# Machine-learning estimates for possibly hypothetical materials

crystal, space group, functional, result
Mg6B2N (112), I4/mcm, ML-RPBE, O adsorption energy (RPBE) -2.18 eV
K4Ti2(PO4)F9, P2_1/c, ML-HSE06, clamped-ion dielectric permittivity ε(∞) 2.23